Machine-learning estimates, not calculations

[ML-estimated HSE06] zinc-blende ZnS in F-43m, nearest-neighbor pair of interstitial Fe and a vacant Zn site: binding energy (positive if they attract) (v_Zn(-2) + Fe_i(+1) → v_Zn–Fe_i(-1)) = 1.75 eV
[ML-predicted HSE06] alpha-quartz SiO2, Sb on Si's site next to Sn on Si's site: reaction energy gain for Sb_Si(+1) + Sn_Si(0) → Sb_Si–Sn_Si(+1) = -0.01 eV
[ML-estimated HSE06] bixbyite In2O3, 1NN complex of an extra Li atom between lattice sites with Be occupying one In site: binding energy (positive if they attract) (Be_In(0) + Li_i(+1) → Be_In–Li_i(+1)) = 0.57 eV
[ML-HSE06] wurtzite GaN, Br substituting for N paired with interstitial Li: binding energy (positive if they attract) (Fermi level at the valence band's top) = -0.78 eV
[estimated HSE06] α-Al2O3, nearest-neighbour configuration of the As_O substitutional defect and an extra O atom between lattice sites: binding energy of the +2 complex = 2.48 eV
[ML-HSE06] monoclinic ZrO2, nearest-neighbour configuration of a single Sn atom replacing Zr and the Ga_Zr substitutional defect: complex binding energy for total charge +1 = 0.3 eV
[ML-HSE06] zinc-blende GaAs in F-43m, complex of a Li interstitial and an O atom at an interstitial site: complex binding energy, Li_i(+1) + O_i(0) → Li_i–O_i(+1) = 0.26 eV
[estimated HSE06] Si, substitutional As complexed with an interstitial vanadium atom: binding energy (positive if they attract) (As_Si(+1) + vanadium_i(0) → As_Si–vanadium_i(+1)) = 0.16 eV
[estimated HSE06] wurtzite AlN, nearest-neighbour pair of Ti substituting for Al and the Fe-on-Al substitution: binding energy of the -1 complex = 0.35 eV
[ML-predicted HSE06] Hf0.5Zr0.5O2 in hafnia's polar orthorhombic form, with Hf and Zr in alternate (001) planes, 1NN complex of one Ge atom in place of a host Zr atom with Co at an interstitial site: binding energy evaluated at the host's own trapped hole's level = 0.41 eV
[ML-estimated HSE06] anatase TiO2, Cu in place of one Ti atom paired with a vacant Ti site: binding energy (positive if they attract) (Cu_Ti(-3) + v_Ti(-4) → Cu_Ti–v_Ti(-7)) = -0.69 eV
[estimated HSE06] β-Ga2O3, Si on Ga's site next to Si on Ga's site: binding energy (positive if they attract) (between neutral defects) = -0.3 eV